| compound | theory | remark | formation energy [eV/atom] |
|---|---|---|---|
| amorphous hafnium silicon oxynitride (Hf$_{0.83}$Si$_{0.17}$O$_{0.918}$N$_{0.721}$) | ML-r²SCAN+rVV10 | a learned potential made the glass | -2.7 |
| a-Sn$_{0.54}$In$_{0.23}$Ga$_{0.14}$Zn$_{0.09}$O$_{1.72}$ | ML-r²SCAN+rVV10 | a learned potential made the glass | -1.8 |
| a-Se$_{0.43}$Te$_{0.28}$Ge$_{0.16}$S$_{0.13}$ | ML-r²SCAN+rVV10 | a learned potential made the glass | -0.1 |
| Fe$_{0.75}$B$_{0.17}$Co$_{0.08}$ metallic glass | ML-DFT-r2SCAN | a learned potential made the glass | 0.0 |
| amorphous magnesium aluminum oxynitride (Mg$_{0.7}$Al$_{0.3}$O$_{0.939}$N$_{0.14}$) | ML-r²SCAN+rVV10 | a learned potential made the glass | -2.7 |
| a-SiBH (atomic ratio Si:B:H = 27:52:21, mass density 2.037 g cm⁻³) | ML-r²SCAN+rVV10 | a learned potential made the glass | 0.2 |
| Co$_{0.73}$P$_{0.19}$Zr$_{0.08}$ metallic glass | ML-DFT-r2SCAN | a learned potential made the glass | -0.2 |
| a-Sn$_{0.68}$Zn$_{0.16}$W$_{0.16}$O$_2$ | ML-r²SCAN+rVV10 | a learned potential made the glass | -1.8 |